{"compound": "hexagonal Be3ZnTe4", "space_group": "P63mc", "method": "ML-HSE06", "clamped-ion dielectric permittivity ε(∞)": 6.91}